# Surrogate-model predictions for real and hypothetical materials (not calculations)

formula & method & remark & electron tunneling barrier [eV] \\
\hline
amorphous Ti0.6Al0.4O1.54N0.17 on GaN & ML-r²SCAN with hybrid band edges & a learned potential made the glass; this method failed a lab check & 0.88 \\
amorphous Si0.6La0.4O1.8 on AlGaAs2 & ML-r²SCAN with hybrid band edges & a learned potential made the glass; this method failed a lab check & 2.16 \\